Machine-learning estimates, not calculations

ML-estimated r2SCAN+rVV10 run on Ga (010)/SiC (110) (zinc blende structure) stack (remark: this method failed its lab check) finished: ideal work of separation = 2.6 J m⁻²
ML-estimated r2SCAN+rVV10 run on cubic RbF (100) covered by cubic TlBr (100) finished: ideal work of separation = 0.3 J m⁻²